A fitted model's guesses for real and hypothetical materials.

[ML-r2SCAN+rVV10] melt-quenched amorphous Ti0.62Al0.21Ba0.17O1.73 (remark: a learned potential made the glass): formation energy = -3.35 eV/atom
[ML-r2SCAN+rVV10] melt-quenched amorphous Zr0.44Mg0.4Ti0.16O1.6 (remark: a learned potential made the glass): formation energy = -3.38 eV/atom
[ML-r2SCAN+rVV10] melt-quenched amorphous tantalum boron oxynitride (Ta0.96B0.04O1.256N0.803) (remark: a learned potential made the glass): formation energy = -2.29 eV/atom
[ML-r2SCAN+rVV10] In24.6Si7.7Ga6.2O61.5 glass (remark: a learned potential made the glass): formation energy = -2.08 eV/atom